Crystal & Space group & Method & Refractive index at 589 nm \\
\hline
PdCs$_4$P$_2$Se$_8$ & P$\bar{1}$ & ML-r2SCAN+rVV10 shifted to the HSE06 gap & 2.37 \\
Zn$_3$Mg$_2$Ac$_5$As$_5$O$_5$ & I$\bar{4}$m2 & ML-r2SCAN shifted to the HSE06 gap & 3.20 \\
VTl$_2$MnBr$_6$ & P2 & ML-r2SCAN+U+rVV10 shifted to the HSE06 gap & 2.17 \\
HgNa$_2$F$_4$ & I4$_1$/amd & ML-r2SCAN+rVV10 shifted to the HSE06 gap & 1.54 \\
NaNiS$_2$O$_8$ & P$\bar{3}$ & ML-r2SCAN+U shifted to the HSE06 gap & 1.39 \\
Pt2Sc2O7 & C2/c & ML-r2SCAN shifted to the HSE06 gap & 2.48 \\
Cr$_5$O$_{12}$ & R$\bar{3}$c & ML-r2SCAN+U shifted to the HSE06 gap & 2.46 \\
ZrLiPS$_5$ & P$\bar{1}$ & ML-r2SCAN+rVV10 shifted to the HSE06 gap & 2.51 \\
ZnFeF5 & P-1 & ML-r2SCAN+U+rVV10 shifted to the HSE06 gap & 1.57 \\
LaCaLiCl$_6$ & P$\bar{3}$1c & ML-r2SCAN+rVV10 shifted to the HSE06 gap & 1.72 \\
Sn$_4$Sm$_8$Ba$_5$O$_{21}$ & I4/m & ML-r2SCAN+U shifted to the HSE06 gap & 2.24 \\
Bi$_2$Nb$_3$LaSr$_2$O$_{14}$ & R$\bar{3}$m & ML-r2SCAN shifted to the HSE06 gap with spin–orbit coupling & 2.44 \\
CaI$_2$ & Imm2 & ML-r2SCAN+rVV10 shifted to the HSE06 gap & 1.93 \\
BiPuO2(TeO3)2 & C2/m & ML-r2SCAN+rVV10 shifted to the HSE06 gap & 2.19 \\
RhRbSi$_2$O$_6$ & C2/c & ML-r2SCAN shifted to the HSE06 gap & 1.87 \\
Cs4Rb2Hf3Zn3Se12 & P-1 & ML-r2SCAN+rVV10 shifted to the HSE06 gap & 2.39 \\